# Output of a DFT surrogate for real and hypothetical materials (not calculations)

* Sc<sub>2</sub>ZrAu<sub>3</sub> (space group P2/m), (102) surface plane: ML-r2SCAN E<sub>surf</sub> 1.31 J m-2